Machine-learning estimates, not calculations

Compound; Case; Theory; Result
GaP; +5 state of the interstitial Ta atom, zinc-blende; estimated r2SCAN; migration energy 2.69 eV
θ-Al2O3; Mg on Al's site next to interstitial Cu; ML-HSE06; binding energy associated with Mg_Al(-1) + Cu_i(-1) → Mg_Al–Cu_i(-2) -0.02 eV